Estimates from a network trained on simulations for real and hypothetical materials.

Compound & Space group & Theory & Remark & Result \\
\hline
LiNi4Al3 & P4/mmm & ML-r²SCAN & - & predicted band-gap energy 0.00 eV \\
In$_x$Al$_{1-x}$Sb (x = 0.75)/MgSe$_{1-x}$Te$_x$ (x = 0.875) interface on a (001) CdTe substrate & - & ML-HSE06+SOC & this method failed a lab check & conduction band discontinuity ΔE$_c$ (positive if higher in MgSe$_{0.125}$Te$_{0.875}$) 0.90 eV \\